Approximate values from a learned model for real and hypothetical materials (not first-principles results).

ML-DFT-HSE06 gives Cs6Sn3Ge7Te14S2 in P42/mnm an estimated electronic band gap of 1.31 eV.
ML-DFT-r2SCAN predicts that Ba$_{2}$MgCu$_{6}$As$_{4}$O$_{17}$ in P2$_{1}$/c (remark: without LO-TO splitting) has a top zone-centre optical mode of 868 cm-1.